Properties predicted by machine learning for possibly hypothetical materials (not first-principles results).

With ML-r2SCAN, we obtain for Ti2CrGa5 (P4/mmm) a best-axis ρλ of 15.1 ×10⁻¹⁶ Ω m².